Estimates for ideal, clean interfaces

the cubic NbO(100)/tetragonal AlInAs$_2$(001) [zincblende (100)] interface was studied in estimated r2SCAN+rVV10 (remark: this method failed a lab check: work of separation), where its W$_{sep}$ equals 1.96 J/m^2.